Neural-network predictions for known or invented materials:

Bi$_{3}$SbV$_{12}$ (No. 47) was studied in ML-DFT-PBEsol, where its rigidity modulus equals 64 GPa.